Machine-learning estimates for known or invented materials (not simulated directly)

ML-r2SCAN+rVV10 run on Mn2ThTe4 (P-1) finished: K0 = 36.2 GPa
ML-r2SCAN+rVV10 run on Ca2Ge3Bi8Pd9Au2 (C2/m) finished: K0 = 91 GPa
ML-DFT-r2SCAN run on Sc3FeAl3W2 (P-62m) finished: K0 = 123 GPa
ML-DFT-r2SCAN run on BaSr4Ca5As7 (I-4c2) finished: K0 = 41.9 GPa
ML-DFT-r2SCAN run on PtZnAl (Fddd) finished: K0 = 146 GPa
ML-r2SCAN+U run on Ag8V3Cr(PO4)6 (P1) finished: K0 = 101 GPa
ML-DFT-r2SCAN run on K2Sn2HBr4Cl (Pnma) finished: K0 = 12.3 GPa
ML-r2SCAN+rVV10 run on CsLuSe2 (P63/mmc) finished: K0 = 42.6 GPa
ML-DFT-r2SCAN run on Gd2YRh (Cmce) finished: K0 = 51.5 GPa
ML-r2SCAN+rVV10 run on Hf7Cd3Mo2O13 (Immm) finished: K0 = 174 GPa
ML-r2SCAN+rVV10 run on Ni4P2O (I4/mmm) finished: K0 = 182 GPa
ML-r2SCAN+rVV10 run on TaHg4CCl2O6 (P-1) finished: K0 = 31.4 GPa